Mn on Zr's site in Ca3ZrSi2O9 (space group P21/c) was studied in ML-r²SCAN with HSE06 band edges (remark: further charges may be stable), where its acceptor level (1-/0) above E$_{v}$ equals 2.78 eV. The (11$\bar{2}$0) facet of CaZnCoF$_{6}$ (space group P$\bar{3}$1c, No. 163) (from the bulk band edges) was studied in ML-HSE06, where its E$_{vac}$ − E$_{VBM}$ equals 7.71 eV. F-43m ZnS(110) on P-4m2 HgCdTe2(100) [zincblende (110)] was studied in ML-r²SCAN+rVV10 (remark: this method failed a lab check), where its work of separation W$_{sep}$ equals 0.21 J m-2. Within ML-r²SCAN, Si$_{21.2}$Y$_{9.5}$Sr$_{7.2}$O$_{59.1}$N$_{3.1}$ glass (remark: a learned potential made the glass) is found to have a formation energy per atom of -3.14 eV atom⁻¹.